Surrogate-model predictions

We ran ML-estimated r2SCAN+rVV10 on a TaB₂(101̄1)/cubic CdSe(111)A stack (remark: this method failed a lab check: work of separation) and found that its ideal work of separation (W_sep) is 0.92 J m⁻².